# Predictions of a model fitted to DFT (not calculations)

According to ML-DFT-r2SCAN, a largely disordered Mg3Pt gate on amorphous Al2O3 (remark: a learned potential made the glass; this method failed a lab check) has an effective work function of 3.44 eV.
According to ML-DFT-r2SCAN, LuPb on amorphous Al2O3 (remark: a learned potential made the glass; this method failed a lab check) has an effective work function of 3.44 eV.
At the ML-DFT-r2SCAN level, an Ag3Bi gate on amorphous HfO2 (remark: a learned potential made the glass; this method failed a lab check) shows an effective work function of 4.17 eV.
According to ML-DFT-r2SCAN, crystalline Ti3AlN4 on amorphous ZrO2 (remark: a learned potential made the glass; this method failed a lab check) has an effective work function of 3.61 eV.
According to ML-DFT-r2SCAN, Sn3Au on amorphous ZrO2 (remark: a learned potential made the glass; this method failed a lab check) has an effective work function of 4.26 eV.
At the ML-DFT-r2SCAN level, Pt3Tc on amorphous HfO2 with 7 O/nm² between them (remark: a learned potential made the glass; this method failed a lab check) shows an effective work function of 5.92 eV.
According to ML-DFT-r2SCAN, a GaNb gate on amorphous Al2O3 (remark: a learned potential made the glass; this method failed a lab check) has an effective work function of 4.17 eV.
At the ML-DFT-r2SCAN level, a Ga gate on amorphous Al2O3, interfacial oxygen 2 nm⁻² (remark: a learned potential made the glass; this method failed a lab check) shows an effective work function of 4.37 eV.